{"formula": "Ir4InBi12", "sg": "Im-3", "case": "(301) surface", "xc": "ML-DFT-PBEsol", "E_vac − EF [eV]": 4.20}
{"formula": "tungsten disilicide (110)/1L zirconium nitride chloride", "xc": "ML-r2SCAN+rVV10 with HSE06 band edges", "remark": "this method failed a lab check", "Schottky barrier height for electrons [eV]": 0.14}
{"formula": "interface between HfGa2 and InAlP2(001)", "xc": "ML-r2SCAN with HSE06 band edges", "remark": "this method failed a lab check", "Schottky barrier height for electrons [eV]": 1.01}
{"formula": "cubic niobium nitride (100)/cubic manganese(II) oxide (100) junction", "xc": "ML-r2SCAN+rVV10", "remark": "this method failed a lab check", "work of separation [J m-2]": 2.04}
{"formula": "AgAlSiS4", "sg": "I-4, no. 82", "xc": "ML-DD-r2SCANH", "predicted Eg [eV]": 4.56}
{"formula": "Na3Fe3Sn2S8", "sg": "I-42m", "case": "at 300 K", "xc": "ML-r2SCAN+rVV10", "lattice thermal conductivity without isotope scattering [W/(m K)]": 1.29}
{"formula": "Mg8Mn8Pd7RuPt7Rh", "sg": "P4mm", "xc": "ML-r2SCAN+rVV10", "predicted Eg [eV]": 0.00}
{"formula": "CdTeP", "sg": "C2, no. 5", "case": "point defect Sn(P), in the growth that favours it most", "xc": "ML-r2SCAN+rVV10 with HSE06 band edges", "remark": "further charges may be stable", "defect formation energy E^f for a mid-gap Fermi level [eV]": 0.87}
{"formula": "MnTaO4", "sg": "Ibca, no. 73", "case": "vacancy-mediated Mn self-diffusion, ion charge: 3, path: the easiest", "xc": "ML-HSE06 on a learned potential's paths", "migration energy [eV]": 1.81}
{"formula": "Nb4Al2C (100)", "sg": "Fd-3m, no. 227", "xc": "ML-DFT-r2SCAN", "adsorption energy of OH calculated with the r²SCAN functional [eV]": -2.16}
{"formula": "K0.5Na0.5TaO3/Ba0.5Pb0.5TiO3 interface (substrate: CaHfO3(001))", "xc": "an ML model of a dielectric-dependent hybrid + spin-orbit coupling", "remark": "this method failed a lab check", "conduction band discontinuity ΔEc (positive if higher in Ba0.5Pb0.5TiO3) [eV]": -0.37}
{"formula": "Sr5Ru19P12", "sg": "P-62m, no. 189", "xc": "ML-DFT-r2SCAN", "predicted Eg [eV]": 0.00}